At the ML-r²SCAN+rVV10 level, monoclinic GaIn₃LiAs₃PoS (P2) shows a bulk modulus of 48.6 GPa.
According to ML-r²SCAN+rVV10 with HSE06 band edges, a substitutional Hf impurity at the Ba site in rhombohedral Al₃Ba₃As₅ (R3̄c) (in the growth that favours it most) (remark: further charges may be stable) has a formation energy with the Fermi level at midgap of 2.19 eV.
At the ML-DFT (r2SCAN) level, a-BaO-SiO₂ (molar ratio 73:27) (remark: a learned potential made the glass) shows a static dielectric constant of 14.7.
According to ML-HSE06 + spin-orbit coupling, the interface of AlAs₀.₈₁₂₅P₀.₁₈₇₅ with In₀.₂₅Al₀.₄₃₇₅Ga₀.₃₁₂₅Sb on a (001) In₀.₃₁₂₅Al₀.₆₈₇₅Sb substrate (remark: this method failed a lab check) has a ΔEv (AlAs₀.₈₁₂₅P₀.₁₈₇₅ relative to In₀.₂₅Al₀.₄₃₇₅Ga₀.₃₁₂₅Sb) of -0.47 eV.
At the ML-DFT (r2SCAN) level, the (213) surface of orthorhombic MoNiLa (Imma) shows a surface energy of 1.28 J m-2.
According to ML-DFT (r2SCAN), a-Se₅₉P₃₀Si₁₁ (remark: a learned potential made the glass) has a static dielectric constant of 8.3.
According to ML-r²SCAN+rVV10, a-SiO₂-ZnO-Ga₂O₃ (molar ratio 71.5:24.9:3.6) (remark: a learned potential made the glass) has a gravimetric density of 2.89 g/cm^3.
According to ML-r²SCAN+U, the (111) surface of cubic Sc₂S₃ (Ia3̄) has an ionization energy of 6.23 eV.